Estimates for ideal, clean interfaces

[estimated r2SCAN+rVV10] P6/mmm YGa2(11-20) on F-43m ZnTe(111)B (remark: this method failed a lab check: work of separation): work of separation = 1.1 J/m²
[estimated r2SCAN+rVV10] film of rhombohedral Pd20Te7(01-12) on orthorhombic BiTi8O7(010): work of separation = 2.1 J/m²
[estimated r2SCAN+rVV10] Pm-3m Ti3AlN(111) on Pmc21 ScAlN2(100) [wurtzite (11-20)] (remark: this method failed a lab check: work of separation): work of separation = 3 J/m²
[estimated r2SCAN+rVV10] film of α-Ta(110) on tetragonal CdGeAs2(110) (remark: this method failed a lab check: work of separation): work of separation = 3 J/m²
[estimated r2SCAN+rVV10] P4/mmm FePt(100) on Fm-3m Pb(100): work of separation = 2.2 J/m²
[estimated r2SCAN+rVV10] film of orthorhombic NiSi(011) on orthorhombic Nb2C(100): work of separation = 4.7 J/m²
[estimated r2SCAN+rVV10] film of B2 HoHg(110) on cubic LaRh2(110): work of separation = 3.1 J/m²
[estimated r2SCAN+rVV10] Fddd RuGa2(001) on Fm-3m TbN(100): work of separation = 1.7 J/m²
[estimated r2SCAN+rVV10] Pm-3m LaPb3(111) on Fm-3m Cu(111): work of separation = 2 J/m²
[estimated r2SCAN+rVV10] film of rhombohedral perovskite PrAlO3(11-20) on TiO2(101) [I41/amd]: work of separation = 1.7 J/m²
[estimated r2SCAN+rVV10] Fm-3m Cu(100) on P42/mnm RuO2(100): work of separation = 2 J/m²
[estimated r2SCAN+rVV10] film of monoclinic ZnV2O6(001) on trigonal SnS2(0001): work of separation = 0.2 J/m²
[estimated r2SCAN+rVV10] film of tetragonal Nb5Ge3(110) on D88 Ti5Si3(10-10): work of separation = 4.3 J/m²
[estimated r2SCAN+rVV10] film of hexagonal Zr(10-10) on rhombohedral RhF3(01-12) (remark: this method failed a lab check: work of separation): work of separation = 4.7 J/m²
[estimated r2SCAN+rVV10] film of tetragonal CsN3(112) on cubic perovskite RbCaF3(110): work of separation = 0.7 J/m²
[estimated r2SCAN+rVV10] film of orthorhombic Nb2B3(111) on CsCl-type TiRe(100): work of separation = 5 J/m²
[estimated r2SCAN+rVV10] film of orthorhombic Sr2Ta2O7(010) on tetragonal InGaP2(100) [zincblende (110)]: work of separation = 0.9 J/m²
[estimated r2SCAN+rVV10] film of rhombohedral Ni3S2(01-12) on hexagonal Re(10-11): work of separation = 4 J/m²
[estimated r2SCAN+rVV10] film of cubic AuZn(111) on tetragonal CsAgO(100) (remark: this method failed a lab check: work of separation): work of separation = 0.7 J/m²
[estimated r2SCAN+rVV10] film of cubic BaMoO3(110) on tetragonal SrHBr(001) (remark: this method failed a lab check: work of separation): work of separation = 0.8 J/m²
[estimated r2SCAN+rVV10] rock salt-structured MgO(110)–Al3Sc(111) interface (remark: this method failed a lab check: a work of adhesion's change between two substrates): work of separation = 1.7 J/m²
[estimated r2SCAN+rVV10] film of D03 LaMg3(111) on cubic Ir(100): work of separation = 4.4 J/m²
[estimated r2SCAN+rVV10] film of ReO3-type UO3(100) on cubic RbMnF3(100): work of separation = 1 J/m²
[estimated r2SCAN+rVV10] film of orthorhombic TiGe2(010) on cubic TiC(100): work of separation = 1.7 J/m²